Surrogate-model predictions

hexagonal lanthanum oxide [P-3m1], complex of a sulfur-for-oxygen substitution and a lanthanum vacancy by ML-estimated HSE06 hybrid DFT (remark: shallow levels aren't counted) → transition level below conduction band (+5/+3) 4.01 eV
wurtzite aluminum nitride, complex of a molybdenum-for-aluminum substitution and a tin-for-aluminum substitution by ML-HSE06 hybrid DFT (remark: shallow levels aren't counted) → transition level below conduction band (0/-1) 1.29 eV
wurtzite gallium nitride, complex of a nitrogen vacancy and a carbon interstitial by estimated HSE06 hybrid DFT (remark: shallow levels aren't counted) → transition level below conduction band (+1/0) 0.88 eV
sinoite (disilicon dinitride oxide), complex of a molybdenum-for-silicon substitution and a nitrogen vacancy by ML-estimated HSE06 hybrid DFT (remark: shallow levels aren't counted) → transition level below conduction band (-1/-2) 1.16 eV
monoclinic zirconia, complex of a boron-for-zirconium substitution and a tungsten-for-zirconium substitution by ML-estimated HSE06 hybrid DFT (remark: shallow levels aren't counted) → transition level below conduction band (+1/0) 1.9 eV
monoclinic gallium oxide, complex of a germanium-for-gallium substitution and a nitrogen interstitial by ML-predicted HSE06 hybrid DFT (remark: shallow levels aren't counted) → transition level below conduction band (+3/+2) 3.27 eV
C [Fd-3m], Be on C's site next to interstitial N by ML-HSE06 hybrid DFT (remark: shallow levels aren't counted) → transition level below conduction band (0/-1) 3.02 eV
tetragonal strontium titanate [I4/mcm], complex of a silicon-for-titanium substitution and an iron interstitial by surrogate HSE06 hybrid DFT (remark: shallow levels aren't counted) → transition level below conduction band (+1/0) 0.08 eV
bixbyite indium oxide, complex of a carbon-for-oxygen substitution and an oxygen antisite on the indium site by ML-predicted HSE06 hybrid DFT (remark: shallow levels aren't counted) → transition level below conduction band (+5/+3) 1.16 eV
quartz (silica) [P3221], complex of a barium-for-silicon substitution and a hafnium-for-silicon substitution by ML-estimated HSE06 hybrid DFT (remark: shallow levels aren't counted) → transition level below conduction band (+1/0) 6.72 eV